Estimates for ideal, clean interfaces

| compound | theory | remark | work per unit area to separate the interface into two free surfaces [J/m^2] |
|---|---|---|---|
| tetragonal lithium hydroxide (001) covered by tetragonal thorium oxysulfide (001) | ML-predicted r²SCAN+rVV10 | - | 0.22 |
| cubic lead telluride (100) covered by cubic antiperovskite Na₃OCl(110) | ML-predicted r²SCAN+rVV10 | - | 0.46 |
| Pnma SnS(100) on Fd-3m C(110) | ML-predicted r²SCAN+rVV10 | - | 1.23 |
| hexagonal zinc sulfide (0001)B covered by orthorhombic yttrium monosilicide (010) | ML-predicted r²SCAN+rVV10 | this method failed a lab check: work of separation | 1.54 |